Estimated by a model fitted to DFT

estimated HSE06 run on diamond cubic silicon [Fd-3m], F–H defect pair (F_i–H_i) finished: binding energy (positive if they attract) (Fermi level at mid-gap) = 1.12 eV
surrogate HSE06 run on wurtzite gallium nitride [P6_3mc], Be–Li defect pair (Be_i–Li_i) finished: binding energy (positive if they attract) (Be_i(+2) + Li_i(+1) + 2 e⁻ → Be_i–Li_i(+1)) = -0.13 eV